amorphous Si48Al43Ca9 oxide was studied in ML-r2SCAN meta-GGA (remark: a learned potential made the glass), where its static dielectric constant equals 6.1.

amorphous SiMgOxNy (Si:Mg = 65:35, O:N = 74:26) was studied in ML-r2SCAN meta-GGA (remark: a learned potential made the glass), where its static dielectric constant equals 7.4.

Within ML-r2SCAN meta-GGA, amorphous Al46Zr28Ca19Si7 oxide (remark: a learned potential made the glass) is found to have a static dielectric constant of 13.

amorphous Bi₀.₅₂Zn₀.₄₈O₁.₂₆ was studied in ML-r2SCAN meta-GGA (remark: a learned potential made the glass), where its static dielectric constant equals 20.

amorphous B96La4 oxynitride with 66% N was studied in ML-r2SCAN meta-GGA (remark: a learned potential made the glass), where its static dielectric constant equals 6.1.

Within ML-r2SCAN meta-GGA, amorphous Al68Zr15Pb14Ta3 oxide (remark: a learned potential made the glass) is found to have a static dielectric constant of 13.

Within ML-r2SCAN meta-GGA, amorphous La₀.₃₇Si₀.₃₄Y₀.₂₉O₁.₆₇ (remark: a learned potential made the glass) is found to have a static dielectric constant of 16.

Within ML-r2SCAN meta-GGA, amorphous Ge₀.₂As₀.₂₇Te₀.₃₉Se₀.₁₄ (remark: a learned potential made the glass) is found to have a static dielectric constant of 18.